Y4TeS5 (space group C2/m), Te on S's site, in the growth that favours it most by ML-r2SCAN with HSE06 band edges (remark: further charges may be stable) => defect formation energy at mid-gap 0.09 eV
Ag2CdSiTe2Se2 (space group C2), F on Te's site, in the growth that favours it most by ML-r2SCAN+rVV10 with HSE06 band edges (remark: further charges may be stable) => defect formation energy at mid-gap 1.37 eV
ScYO3 (space group Ibca), copper interstitial, in the growth that favours it most by ML-r2SCAN with HSE06 band edges (remark: further charges may be stable) => defect formation energy at mid-gap 2.25 eV
In2Sr3O6 (space group I4/mmm), oxygen vacancy, in the growth that favours it most by ML-r2SCAN with HSE06 band edges (remark: further charges may be stable) => defect formation energy at mid-gap -0.72 eV
La2AsO4 (space group P1), arsenic vacancy, in the growth that favours it most by ML-r2SCAN with HSE06 band edges (remark: further charges may be stable) => defect formation energy at mid-gap 0.55 eV
Si3N4 (space group Fd-3m), aluminum incorporated on the silicon sublattice by an ML model of the study of a defect (r2SCAN, against HSE06's band edges, with one trapped carrier's self-interaction removed) (remark: further charges may be stable) => defect formation energy (DFE) with E_F at the center of the band gap, under defect-favoring growth conditions 0.85 eV
Li2BeSiSe4 (space group Pc), Sb on Se's site by an ML model of the study of a defect (r2SCAN+rVV10, against HSE06's band edges) (remark: further charges may be stable) => defect formation energy (DFE) with E_F at the center of the band gap, under defect-favoring growth conditions 1.88 eV
Zn2Ti3O8 (space group P4332), In on Ti's site by an ML model of the study of a defect (r2SCAN, against HSE06's band edges, with one trapped carrier's self-interaction removed) (remark: further charges may be stable) => defect formation energy (DFE) with E_F at the center of the band gap, under defect-favoring growth conditions 1.22 eV
Sb2TeSe2 (space group R3m), fluorine incorporated on the tellurium sublattice, in the growth that favours it most by ML-r2SCAN+rVV10 with HSE06 band edges (remark: further charges may be stable) => defect formation energy at mid-gap 0.86 eV
α-Mo2HfO8, vanadium incorporated on the molybdenum sublattice by an ML model of the study of a defect (r2SCAN+rVV10, against HSE06's band edges) (remark: further charges may be stable) => defect formation energy (DFE) with E_F at the center of the band gap, under defect-favoring growth conditions 1.63 eV
Al2BeSiN4 (space group Pna2_1), silver interstitial by an ML model of the study of a defect (r2SCAN, against HSE06's band edges) (remark: further charges may be stable) => defect formation energy (DFE) with E_F at the center of the band gap, under defect-favoring growth conditions 7.58 eV
SnS2 (space group R-3m), chromium incorporated on the tin sublattice, in the growth that favours it most by ML-r2SCAN+rVV10 with HSE06 band edges (remark: further charges may be stable) => defect formation energy at mid-gap 0.77 eV
ordered CdSe0.25S0.75 (space group Pmn2_1), germanium incorporated on the selenium sublattice by an ML model of the study of a defect (r2SCAN+rVV10, against HSE06's band edges) (remark: further charges may be stable) => defect formation energy (DFE) with E_F at the center of the band gap, under defect-favoring growth conditions 2.41 eV
MoZnBa2O6 (space group I4/m), barium vacancy, in the growth that favours it most by ML-r2SCAN with HSE06 band edges (remark: further charges may be stable) => defect formation energy at mid-gap 2.74 eV
Mg2CdSe3 (space group Fdd2), native magnesium interstitial, in the growth that favours it most by ML-r2SCAN with HSE06 band edges (remark: further charges may be stable) => defect formation energy at mid-gap 0.99 eV
ZnBeSi2P4 (space group I-4), sodium interstitial by an ML model of the study of a defect (r2SCAN, against HSE06's band edges) (remark: further charges may be stable) => defect formation energy (DFE) with E_F at the center of the band gap, under defect-favoring growth conditions 2.15 eV
ordered CaMgGe0.5Si0.5 (space group P4mm), lanthanum incorporated on the calcium sublattice, in the growth that favours it most by ML-r2SCAN with HSE06 band edges (remark: further charges may be stable) => defect formation energy at mid-gap 0.19 eV
Al3ScC3 (space group P6_3/mmc), silicon incorporated on the aluminum sublattice, in the growth that favours it most by ML-r2SCAN with HSE06 band edges (remark: further charges may be stable) => defect formation energy at mid-gap -0.21 eV
SnRb2Te5 (space group P1), barium incorporated on the rubidium sublattice, in the growth that favours it most by ML-r2SCAN+rVV10 with HSE06 band edges (remark: further charges may be stable) => defect formation energy at mid-gap 0.39 eV
BaSi2 (space group Pnma), bismuth incorporated on the silicon sublattice, in the growth that favours it most by ML-r2SCAN with HSE06 band edges (remark: further charges may be stable) => defect formation energy at mid-gap 0.95 eV
ordered SiTe1.25Se0.5S0.25 (space group P-1), aluminum incorporated on the silicon sublattice, in the growth that favours it most by ML-r2SCAN+rVV10 with HSE06 band edges (remark: further charges may be stable) => defect formation energy at mid-gap 0.41 eV
Li2CdSnTe3S (space group Cm), interstitial Li by an ML model of the study of a defect (r2SCAN+rVV10, against HSE06's band edges) (remark: further charges may be stable) => defect formation energy (DFE) with E_F at the center of the band gap, under defect-favoring growth conditions 0.46 eV
MnMgTe2 (space group P-4m2), holmium incorporated on the magnesium sublattice, in the growth that favours it most by ML-r2SCAN+rVV10 with HSE06 band edges (remark: further charges may be stable) => defect formation energy at mid-gap 1.17 eV
SnSrO3 (space group Pnma), nitrogen incorporated on the oxygen sublattice, in the growth that favours it most by ML-r2SCAN with HSE06 band edges (remark: further charges may be stable) => defect formation energy at mid-gap 2.99 eV
AlAgS2 (space group Pna2_1), magnesium incorporated on the aluminum sublattice by an ML model of the study of a defect (r2SCAN+rVV10, against HSE06's band edges) (remark: further charges may be stable) => defect formation energy (DFE) with E_F at the center of the band gap, under defect-favoring growth conditions 0.17 eV
ZnYPO (space group R-3m), antimony incorporated on the oxygen sublattice, in the growth that favours it most by ML-r2SCAN with HSE06 band edges (remark: further charges may be stable) => defect formation energy at mid-gap 3.64 eV
HfTh2Se6 (space group P-31m), thorium vacancy, in the growth that favours it most by ML-r2SCAN+rVV10 with HSE06 band edges (remark: further charges may be stable) => defect formation energy at mid-gap 2.06 eV
BaCd2As2O8 (space group F222), oxygen vacancy, in the growth that favours it most by ML-r2SCAN with HSE06 band edges (remark: further charges may be stable) => defect formation energy at mid-gap 0.45 eV
Ca4Sr8Si3Ge3 (space group R-3m), hydrogen interstitial by an ML model of the study of a defect (r2SCAN, against HSE06's band edges) (remark: further charges may be stable) => defect formation energy (DFE) with E_F at the center of the band gap, under defect-favoring growth conditions 0.32 eV
RaNa4As2 (space group R-3m), antisite sodium on the radium sublattice, in the growth that favours it most by ML-r2SCAN with HSE06 band edges (remark: further charges may be stable) => defect formation energy at mid-gap 0.51 eV
ordered MgSiAs1.5P0.5 (space group C2), indium incorporated on the silicon sublattice by an ML model of the study of a defect (r2SCAN, against HSE06's band edges) (remark: further charges may be stable) => defect formation energy (DFE) with E_F at the center of the band gap, under defect-favoring growth conditions 0.68 eV
Zn2P2S6 (space group R-3), fluorine incorporated on the sulfur sublattice by an ML model of the study of a defect (r2SCAN, against HSE06's band edges) (remark: further charges may be stable) => defect formation energy (DFE) with E_F at the center of the band gap, under defect-favoring growth conditions 1.10 eV